## TaW₂Ga (211) surface in P4₂/mmc, #131
ML-r²SCAN results
workfunction: 4.3 eV

## amorphous Ga₁₈Si₅Te₇₇
ML-r2SCAN with HSE06's shift results
remark: a learned potential made the glass; this method failed a lab check
estimated Tauc gap: 0.7 eV

## Ba₂NiScPO₃ in P4/nmm, #129, neutral vacancy on the O sublattice, in the oxygen-rich limit
ML-GGA-PBEsol results
E_f: 5.9 eV

## Hf₂NbGe (210) surface in P4/mmm, #123
ML-r²SCAN results
workfunction: 3.8 eV

## Ba₂NpSc₂TlTe₉ in C2/m, #12
ML-r2SCAN+rVV10 results
bulk modulus K: 33 GPa

## V₃WSb₄O₂₀ (102) surface in P2, #3
ML-RPBE results
RPBE adsorption energy of H: -1.4 eV

## tetragonal ThOTe(001) on a trigonal CaZn₂P₂(0001) substrate
ML-r2SCAN+rVV10 results
remark: this method failed a lab check
work of separation per unit area: 0.4 J/m²

## GaP₀.₇₅Sb₀.₂₅/In₀.₃₇₅Al₀.₀₆₂₅Ga₀.₅₆₂₅P heterojunction, coherently strained to (001)-oriented GaAs
ML-HSE06 with spin–orbit coupling results
remark: this method failed a lab check
Ev(first layer) - Ev(second layer): 0.5 eV